* amorphous SiO2/HfO2 with an oxide layer of 75% Ba and 25% C: ML-r²SCAN (remark: a learned potential made the glass; this method failed a lab check; the HfO2 is largely crystalline) ΔV_T -1.288 V
* amorphous SiO2/HfO2 stack with an oxide layer whose cations are 50% barium and 50% zirconium: ML-r²SCAN (remark: a learned potential made the glass; this method failed a lab check; the HfO2 is largely crystalline) ΔV_T -0.860 V
* amorphous SiO2/HfO2 with a dipole layer of Ho oxide: ML-r²SCAN (remark: a learned potential made the glass; this method failed a lab check; the HfO2 is largely crystalline) ΔV_T -0.340 V
* amorphous SiO2/HfO2 stack with an oxide layer whose cations are 50% lithium and 50% scandium: ML-r²SCAN (remark: a learned potential made the glass; this method failed a lab check; the HfO2 is largely crystalline) ΔV_T -0.590 V
* amorphous SiO2/HfO2 stack with an oxide layer whose cations are 75% promethium and 25% beryllium: ML-r²SCAN (remark: a learned potential made the glass; this method failed a lab check; the HfO2 is largely crystalline) ΔV_T -0.442 V
* amorphous SiO2/HfO2 with an oxide layer of 75% Y and 25% Sc: ML-r²SCAN (remark: a learned potential made the glass; this method failed a lab check; the HfO2 is largely crystalline) ΔV_T -0.332 V
* amorphous SiO2/HfO2 stack with an oxide layer whose cations are 50% holmium and 50% uranium: ML-r²SCAN (remark: a learned potential made the glass; this method failed a lab check; the HfO2 is largely crystalline) ΔV_T -0.165 V
* amorphous SiO2/HfO2 stack with an oxide layer whose cations are 75% gadolinium and 25% barium: ML-r²SCAN (remark: a learned potential made the glass; this method failed a lab check; the HfO2 is largely crystalline) ΔV_T -0.748 V
* amorphous SiO2/HfO2 stack with an oxide layer whose cations are 50% niobium and 50% strontium: ML-r²SCAN (remark: a learned potential made the glass; this method failed a lab check; the HfO2 is largely crystalline) ΔV_T -0.678 V
* amorphous SiO2/HfO2 stack with an oxide layer whose cations are 75% europium and 25% phosphorus: ML-r²SCAN (remark: a learned potential made the glass; this method failed a lab check; the HfO2 is largely crystalline) ΔV_T -0.417 V
* amorphous SiO2/HfO2 stack with an oxide layer whose cations are 75% scandium and 25% praseodymium: ML-r²SCAN (remark: a learned potential made the glass; this method failed a lab check; the HfO2 is largely crystalline) ΔV_T -0.268 V
* stack with In oxide between amorphous SiO2 and amorphous HfO2 at a coverage of 3.6×10¹⁴ cations/cm²: ML-r²SCAN (remark: a learned potential made the glass; this method failed a lab check; the HfO2 is largely crystalline) ΔV_T -0.168 V
* amorphous SiO2/HfO2 stack with an oxide layer whose cations are 75% magnesium and 25% aluminum: ML-r²SCAN (remark: a learned potential made the glass; this method failed a lab check; the HfO2 is largely crystalline) ΔV_T -0.254 V
* amorphous SiO2/HfO2 stack with an oxide layer whose cations are 75% zirconium and 25% lanthanum: ML-r²SCAN (remark: a learned potential made the glass; this method failed a lab check; the HfO2 is largely crystalline) ΔV_T -0.257 V
* amorphous SiO2/HfO2 stack with an oxide layer whose cations are 75% zirconium and 25% tungsten: ML-r²SCAN (remark: a learned potential made the glass; this method failed a lab check; the HfO2 is largely crystalline) ΔV_T -0.124 V
* amorphous SiO2/HfO2 with an oxide layer of 75% Ge and 25% Ca: ML-r²SCAN (remark: a learned potential made the glass; this method failed a lab check; the HfO2 is largely crystalline) ΔV_T -0.295 V